Rough figures, taken from calculations and perturbed at random

At the approximate hybrid DFT (HSE06) level, C_i migration in ordered zinc blende SiGe in F-43m, No. 216 (q=0) shows a migration barrier in all three dimensions of 0.72 eV. At the approximate DFT (r2SCAN) level, interstitial vanadium diffusion in ZnTe (q=+2, unpaired electrons: 3) (remark: The search reached its limit of time before it had tried every likely hop, so a lower path is likelier than usual) shows a migration barrier in all three dimensions of 1.52 eV. At the approximate DFT (r2SCAN) level, F_i migration in C54 TiSi2 in Fddd, No. 70 shows a migration barrier height along [3 0 -1] of 0.96 eV. According to approximate DFT (r2SCAN), Cu_i migration in orthorhombic Si2N2O in Cmc21, No. 36 (q=0, unpaired electrons: 1) has a migration barrier height along [0 0 1] of 0.04 eV.